Properties predicted by machine learning for materials that may not exist (not simulated directly)

With ML-r2SCAN+rVV10, we obtain for a CoSi₂(111) (Fm3̄m)/HgIn(112̄0) (R3̄m) junction (remark: this method failed a lab check) a work of separation W_sep of 1.6 J/m^2.